# Machine-learning estimates for possibly hypothetical materials (not simulated directly)

ML-r2SCAN with hybrid band edges predicts that the a-Ta0.9Be0.1O2.35/GaN interface (remark: a learned potential made the glass; this method failed a lab check) has an electron barrier height of 1.3 eV.
ML-r2SCAN with hybrid band edges predicts that the a-Al2Ir2O7/InP interface (remark: a learned potential made the glass; this method failed a lab check) has an electron barrier height of 2.0 eV.
ML-r2SCAN with hybrid band edges predicts that the a-Al0.5Zr0.5O1.27N0.32/GaAs interface (remark: a learned potential made the glass; this method failed a lab check) has an electron barrier height of 1.5 eV.
ML-r2SCAN with hybrid band edges gives the a-Ga0.8Ta0.2O1.7/InGaAs2 interface (remark: a learned potential made the glass; this method failed a lab check) an electron barrier height of 1.4 eV.
ML-r2SCAN with hybrid band edges predicts that amorphous Y0.6Pt0.4O1.7 on 4H-SiC (remark: a learned potential made the glass; this method failed a lab check) has an electron barrier height of 0.0 eV.
ML-r2SCAN with hybrid band edges predicts that the a-Al0.9Mg0.1O0.88N0.38/Si3Ge interface (remark: a learned potential made the glass; this method failed a lab check) has an electron barrier height of 1.5 eV.
ML-r2SCAN with hybrid band edges gives the a-BaO/InGaAs2 interface (remark: a learned potential made the glass; this method failed a lab check) an electron barrier height of 1.8 eV.
ML-r2SCAN with hybrid band edges predicts that the a-Al0.6Ta0.4O1.9/1L MoS2 interface (remark: a learned potential made the glass; this method failed a lab check) has an electron barrier height of 1.7 eV.
ML-r2SCAN with hybrid band edges gives amorphous Dy0.6Zr0.4O1.7 on 4H-SiC (remark: a learned potential made the glass; this method failed a lab check; 4f levels left out) an electron barrier height of 0.2 eV.
ML-r2SCAN with hybrid band edges gives the a-Ta0.9Y0.1O2.4/1L WSe2 interface (remark: a learned potential made the glass; this method failed a lab check) an electron barrier height of 0.4 eV.
ML-r2SCAN with hybrid band edges predicts that the a-Ta0.9B0.1O2.4/GaN interface (remark: a learned potential made the glass; this method failed a lab check) has an electron barrier height of 1.3 eV.
ML-r2SCAN with hybrid band edges predicts that the a-Ga0.5Si0.5O1.07N0.46/Ge interface (remark: a learned potential made the glass; this method failed a lab check) has an electron barrier height of 1.9 eV.
ML-r2SCAN with hybrid band edges predicts that the a-ScYO3/Ge interface (remark: a learned potential made the glass; this method failed a lab check) has an electron barrier height of 2.7 eV.
ML-r2SCAN with hybrid band edges gives the a-Bi0.6Ti0.4O1.7/InGaP2 interface (remark: a learned potential made the glass; this method failed a lab check) an electron barrier height of 0.7 eV.
ML-r2SCAN with hybrid band edges predicts that the a-B0.7Hf0.3O1.65/4H-SiC interface (remark: a learned potential made the glass; this method failed a lab check) has an electron barrier height of 2.1 eV.
ML-r2SCAN with hybrid band edges gives the a-Si0.6Sc0.4Te1.8/GaN interface (remark: a learned potential made the glass; this method failed a lab check) an electron barrier height of 1.2 eV.
ML-r2SCAN with hybrid band edges gives the a-Be0.8Ti0.2O1.03N0.11/InAs interface (remark: a learned potential made the glass; this method failed a lab check) an electron barrier height of 2.8 eV.
ML-r2SCAN with hybrid band edges predicts that the a-Sn0.6Nb0.4O2.2/GaN interface (remark: a learned potential made the glass; this method failed a lab check) has an electron barrier height of 0.0 eV.
ML-r2SCAN with hybrid band edges gives amorphous Si0.8Sr0.2O1.8 on 4H-SiC (remark: a learned potential made the glass; this method failed a lab check) an electron barrier height of 2.4 eV.
ML-r2SCAN with hybrid band edges predicts that the a-Be0.7Hf0.3O1.3/4H-SiC interface (remark: a learned potential made the glass; this method failed a lab check) has an electron barrier height of 1.5 eV.
ML-r2SCAN with hybrid band edges predicts that amorphous Si0.9Al0.1O1.95 on GaAs (remark: a learned potential made the glass; this method failed a lab check) has an electron barrier height of 3.9 eV.
ML-r2SCAN with hybrid band edges gives the a-Ta0.7Zr0.3O2.35/InP interface (remark: a learned potential made the glass; this method failed a lab check) an electron barrier height of 1.9 eV.
ML-r2SCAN with hybrid band edges predicts that the a-Ta2O5/1L WS2 interface (remark: a learned potential made the glass; this method failed a lab check) has an electron barrier height of 0.6 eV.
ML-r2SCAN with hybrid band edges predicts that the a-Ba0.7P0.3O1.45/Si interface (remark: a learned potential made the glass; this method failed a lab check) has an electron barrier height of 2.0 eV.